Machine-learning estimates, not calculations

| Compound | Space group | System | Functional | Remark | Result |
|---|---|---|---|---|---|
| Hf0.5Zr0.5O2 in hafnia's polar orthorhombic form, with Hf and Zr in alternate (001) planes | - | complex of a Ge_Hf substitution and Li on the Hf site | ML-predicted HSE06 | shallow levels aren't counted | location of ε(-1/-3) above the valence band edge 1.77 eV |
| monoclinic HfO2 | P21/c | complex of the Li_i defect and Mn substituting for Hf at nearest-neighbour separation | surrogate HSE06 | - | binding energy (positive if they attract) (Mn_Hf(+2) + Li_i(+1) → Mn_Hf–Li_i(+3)) -0.07 eV |
| silicon | - | Sb-on-Si substitution paired with substitutional Se on the Si site at nearest-neighbour distance | ML-predicted HSE06 | shallow levels aren't counted | energy of the +2/+1 transition below the conduction band bottom 1.12 eV |
| 4H-SiC | - | Fe on Si's site next to a vacancy of Si | surrogate HSE06 | shallow levels aren't counted | ε(-1/-2) measured down from the conduction band edge 1.28 eV |